# ML estimates for known or invented materials

ML-r2SCAN run on Ba3Co3Si2 (Pnma) finished: Debye temperature = 205 K
ML-r2SCAN run on In7Ir4La5P4 (P3m1) finished: Debye temperature = 248 K
ML-r2SCAN run on Ca2K3Li9O16 (Pm) finished: Debye temperature = 557 K
ML-r2SCAN run on GeMg2SiTa2 (P4mm) finished: Debye temperature = 366 K